Learned estimates of DFT results for possibly hypothetical materials:

ML-r2SCAN run on Mn4Al4Pd4PtRh3 (C2), (10-1) surface finished: surface energy = 1.9 J/m2